Machine-learning estimates for real and hypothetical materials

Within ML-r2SCAN+rVV10, Sc8Ga2Si in C2/m, no. 12 is found to have a R at λ = 450 nm of 48.0 %.

ScTiGa2 in P6_3/mmc, no. 194 was studied in ML-r2SCAN meta-GGA, where its R at λ = 450 nm equals 47.1 %.